Within ML-r2SCAN, Ac$_2$O$_6$RhSc(001) surface (space group P2$_1$/c) is found to have a predicted gap at face of 1.1 eV.

CaIrSnSr (space group C2/m) was studied in ML-r2SCAN+rVV10, where its permittivity at 633 nm (ε1) equals 0.